| formula | theory | remark | electron barrier [eV] |
|---|---|---|---|
| monolayer PtSe2 on Cr(110) | ML-r2SCAN+rVV10 with HSE06 band edges | this method failed a lab check | 1.24 |
| InSe monolayer/Ni (111) interface | ML-r2SCAN+rVV10 with HSE06 band edges | this method failed a lab check | 0.35 |
| monolayer SnS2 on Ag(111) | ML-r2SCAN+rVV10 with HSE06 band edges | this method failed a lab check | 0.14 |
| PtS2 monolayer/CuZn (110) interface | ML-r2SCAN+rVV10 with HSE06 band edges | this method failed a lab check | 1.01 |
| monolayer ZrSe2 on Au(110) | ML-r2SCAN+rVV10 with HSE06 band edges | this method failed a lab check | 0.26 |
| WSe2 monolayer/Sb (01-12) interface | ML-r2SCAN+rVV10 with HSE06 band edges | this method failed a lab check | 0.75 |
| monolayer SnO on Pd(100) | ML-r2SCAN+rVV10 with HSE06 band edges | this method failed a lab check | 2.08 |
| BiOBr monolayer/Pd (111) interface | ML-r2SCAN+rVV10 with HSE06 band edges | this method failed a lab check | -0.18 |
| HfSe2 monolayer/NiSi2 (110) interface | ML-r2SCAN+rVV10 with HSE06 band edges | this method failed a lab check | 0.30 |
| HfSe2 monolayer/Mo (110) interface | ML-r2SCAN+rVV10 with HSE06 band edges | this method failed a lab check | 0.22 |
| monolayer MoSSe (S side down) on NiTe2 | ML-r2SCAN+rVV10 with HSE06 band edges | this method failed a lab check | 0.40 |
| monolayer MoS2 on VN(100) | ML-r2SCAN+rVV10 with HSE06 band edges | this method failed a lab check | 0.22 |